Machine-learning estimates for known or invented materials (not calculations):

At the ML-r2SCAN+U level, monoclinic MnTl3Cr3Fe3F22 (C2/c) shows a mean electron effective mass of 8.1 electron masses.
At the ML-r2SCAN+rVV10 level, trigonal Ho2GeBr2 (P-3m1) shows a mean electron effective mass of 0.32 electron masses.
At the ML-r2SCAN level, LiTlF4 (P-1) shows a mean electron effective mass of 0.64 electron masses.
According to ML-r2SCAN+rVV10, orthorhombic AgSbSe2 (P21212) has a mean electron effective mass of 0.46 electron masses.
According to ML-r2SCAN, rhombohedral CsCrSe2 (R3m) has a mean electron effective mass of 0.57 electron masses.
At the ML-r2SCAN+rVV10 level, monoclinic Tc5H5I3Br2Cl30 (P21/c) shows a mean electron effective mass of 24.6 electron masses.
According to ML-r2SCAN+rVV10, monoclinic MgS3 (P21/m) has a mean electron effective mass of 0.56 electron masses.
According to ML-r2SCAN+rVV10, rhombohedral Ag2ZrBr6 (R-3) has a mean electron effective mass of 1.97 electron masses.
According to ML-r2SCAN+rVV10, tetragonal C6H9P7O3 (I-4) has a mean electron effective mass of 2.15 electron masses.
At the ML-r2SCAN+rVV10 level, C15Cl13F2NO4 (P-1) shows a mean electron effective mass of 8.6 electron masses.
At the ML-r2SCAN+U level, monoclinic Zn4Ni5Te3O18 (C2/c) shows a mean electron effective mass of 0.34 electron masses.
According to ML-r2SCAN, orthorhombic SrCu2GeS4 (Pmn21) has a mean electron effective mass of 0.32 electron masses.
At the ML-r2SCAN level, Nb2Pt3S8 (Pbam) shows a mean electron effective mass of 0.64 electron masses.
At the ML-r2SCAN level, rhombohedral Ba4Ga(CN2)N3 (R-3m) shows a mean electron effective mass of 0.82 electron masses.
According to ML-r2SCAN+rVV10, monoclinic O16H12N2 (P21/c) has a mean electron effective mass of 15.6 electron masses.
At the ML-r2SCAN level, CaCeGeO5 (C2/c) shows a mean electron effective mass of 48 electron masses.
At the ML-r2SCAN+rVV10 level, monoclinic Li3YGa2O6 (C2) shows a mean electron effective mass of 0.46 electron masses.
At the ML-r2SCAN+rVV10 level, cubic Sr3B2N4 (Pm-3m) shows a mean electron effective mass of 0.40 electron masses.
According to ML-r2SCAN+rVV10, TlLaGa4I8 (I-4) has a mean electron effective mass of 2.37 electron masses.
According to ML-HSE06 with spin-orbit coupling where it matters, over all directions, orthorhombic MgSiN2 (Pmc21) has a mean electron effective mass of 0.35 electron masses.
According to ML-r2SCAN, tetragonal Ba5Ho8Zn4O21 (I4/m) has a mean electron effective mass of 2.20 electron masses.
At the ML-r2SCAN+rVV10 level, monoclinic C12H8Br2SiN2 (C2/c) shows a mean electron effective mass of 4.9 electron masses.
According to ML-r2SCAN+rVV10, orthorhombic NaCuZrTe3 (Pnma) has a mean electron effective mass of 0.69 electron masses.
According to ML-r2SCAN+rVV10, tetragonal Tl5Hg2I4Br5 (I4/mcm) has a mean electron effective mass of 0.56 electron masses.
According to ML-r2SCAN+U, triclinic CaV2(P2O7)2 (P-1) has a mean electron effective mass of 18.9 electron masses.
According to ML-r2SCAN, monoclinic InNa2BiSe4 (P2/m) has a mean electron effective mass of 0.275 electron masses.
At the ML-HSE06 with spin-orbit coupling where it matters, over all directions level, trigonal Bi3SbPb2S8 (P-3m1) shows a mean electron effective mass of 0.251 electron masses.
According to ML-r2SCAN, tetragonal SmBe2SiHO5 (P-42m) has a mean electron effective mass of 1.00 electron masses.
According to ML-r2SCAN, tetragonal ordered BeSn0.5Si0.5N2 (I-4) has a mean electron effective mass of 0.38 electron masses.
At the ML-r2SCAN level, tetragonal RaAu2F8 (I422) shows a mean electron effective mass of 5.2 electron masses.
At the ML-r2SCAN level, tetragonal Sr4ZnFe3F16 (I4/mcm) shows a mean electron effective mass of 1.01 electron masses.
At the ML-r2SCAN+U+rVV10 level, CaMnIn2Cl6 (R-3) shows a mean electron effective mass of 0.86 electron masses.